formula  symmetry  case  functional  remark  result
dysprosium vanadate (DyVO$_4$)  #141  -  ML-r2SCAN meta-GGA  -  mean κ$_{lat}$ at room temperature with no phonon–isotope scattering (r2SCAN phonon BTE) 8.3 W/mK
ScIr2 on Si(001), with segregated C  -  -  ML-r²SCAN with HSE06 band edges  this method failed a lab check  Φ$_{Bn}$ 0.49 eV
Os(0001)/WO$_3$(001) interface  -  -  ML-r²SCAN+rVV10 with HSE06 band edges  -  Φ$_{Bn}$ 0.26 eV
Zn$_3$Mo$_{25}$  #146  -  ML-r2SCAN meta-GGA  -  shear modulus G 110 GPa
Nb$_2$S$_5$  #15  Pd in an interstitial position (Pd$_\text{i}$)  an ML model of the study of a defect (r²SCAN, against HSE06's band edges, with one trapped carrier's self-interaction removed)  further charges may be stable  E$_{form}$ (mid-gap Fermi level, growth conditions favoring the defect) 0.65 eV
B$_2$CS  #122  -  ML-r2SCAN meta-GGA  -  static relative permittivity 9.2
SiGe (Ge fraction 0.84375)–SiGe (Ge fraction 0.59375) heterointerface (substrate: Si$_{0.75}$Ge$_{0.25}$(001))  -  -  ML-HSE06 with spin–orbit coupling  this method failed a lab check  conduction band offset E$_c$(Si$_{0.40625}$Ge$_{0.59375}$) − E$_c$(Si$_{0.15625}$Ge$_{0.84375}$) -0.10 eV
Ni3Sn8GePt9Rh3  P-6  -  ML-r2SCAN meta-GGA  -  predicted energy band gap 0.00 eV
Y3Mg2VS8  C2/m  -  ML-r2SCAN meta-GGA  -  bulk modulus B$_0$ 69 GPa
amorphous Mo56Si22B22  -  -  ML-r2SCAN meta-GGA  a learned potential made the glass  per-atom formation energy -0.10 eV/atom
CaFeP$_2$O$_7$  #14  -  ML-r²SCAN+U and HSE06  -  static relative permittivity 8.1
Ca$_6$CuAs$_2$  #189  Ca vacancy hopping, path: the easiest  ML-r²SCAN+rVV10 on a learned potential's paths  -  migration energy barrier 0.44 eV
gadolinium tungstate (Gd$_2$W$_3$O$_{12}$)  #230  -  ML-r2SCAN meta-GGA  -  bulk modulus B$_0$ 40.8 GPa
Ca$_4$Sb$_2$Te  #62  neutral Te vacancy defect (Vac$_\text{Te}$), Te-rich regime  ML-r²SCAN+rVV10  -  E$_{form}$ 4.48 eV
BiSc$_7$Se$_{12}$  #12  -  ML-r2SCAN meta-GGA  -  ε$_∞$ 8.9
KCoH$_4$  #166  -  ML-r2SCAN meta-GGA  -  bulk modulus B$_0$ 34.5 GPa
Sc$_2$TaC$_2$  #150  -  ML-r2SCAN meta-GGA  -  predicted energy band gap 0.00 eV
Er$_2$Fe$_{17}$O$_3$  #166  -  ML-r2SCAN meta-GGA  -  bulk modulus B$_0$ 155 GPa
β-Al1.5Ga0.5O3/β-Al1.25In0.25Ga0.5O3 on β-Ga2O3(010)  -  -  an ML model of a dielectric-dependent hybrid with spin–orbit coupling  this method failed a lab check  conduction band offset E$_c$(β-Al$_{1.25}$In$_{0.25}$Ga$_{0.5}$O$_3$) − E$_c$(β-Al$_{1.5}$Ga$_{0.5}$O$_3$) -0.72 eV
Ac$_2$In$_2$O  #166  -  ML-HSE06 hybrid DFT  -  predicted energy band gap 0.00 eV
Nd$_3$Pu$_3$Sb$_8$(11-20) slab  #156  -  ML-r2SCAN meta-GGA  -  surface formation energy 0.76 J m⁻²
Sr$_2$Bi$_2$O$_5$  #14  -  ML-r²SCAN+rVV10  -  average electron effective mass 0.64 m₀
Pt$_9$Ga  #189  -  ML-DFT (PBEsol)  -  shear modulus G 50 GPa
Ba$_2$Bi$_2$O$_5$(100)/tetragonal HfO$_2$(101)  -  -  ML-r²SCAN+rVV10 with HSE06 band edges  -  valence band offset E$_v$(Ba$_2$Bi$_2$O$_5$) − E$_v$(HfO$_2$) 1.44 eV